crystal & theory & remark & elastic modulus [GPa] \\
\hline
glassy TaTe (atomic ratio Ta:Te = 11:89) & ML-r2SCAN+rVV10 & a learned potential made the glass & 20.8 \\